Surrogate-model predictions

SrGa$_{4}$(112) (I4/mmm) on NbO(100) (Pm$\bar{3}$m) / ML-r2SCAN+rVV10 / separation work: 2.66 J m-2